These calculated values have been blurred a little, so none is exact

4H-SiC, Be on Si's site next to Ga on Si's site by approximate HSE06 => location of ε(-2/-3) above the valence band edge 1.8 eV
InGaZnO4 (space group P2/m), Zn at a Ga site beside Al substituting for Ga, an ordered alloy by approximate HSE06 => transition level above valence band (0/-1) 0.51 eV
monoclinic ZrO2 (space group P21/c), Ga on Zr's site by approximate HSE06 (remark: the host may rearrange around Ga_Zr(+1)) => +1/0 level, VBM-referenced 0.82 eV
α-Al2O3, complex of a vacancy left by a missing O atom and an empty Al lattice site at nearest-neighbour separation by approximate HSE06 (remark: v_Al–v_O(+3) can rearrange into a lower defect; the host may rearrange around v_Al–v_O(+3); the host may rearrange around v_Al–v_O(+2)) => transition level above valence band (+3/+2) 0.85 eV